Output of a DFT surrogate for materials that may not exist (not calculations):

Compound, Space group, Method, Remark, Result
orthorhombic Cu2GeTe3(010)/orthorhombic FeP2(010), -, ML-r2SCAN+rVV10 with HSE06 band edges, this method failed a lab check, electron barrier 0.3 eV
BaCaVSF3, "Cmme, no. 67", ML-r²SCAN, -, hole mass 4 m_e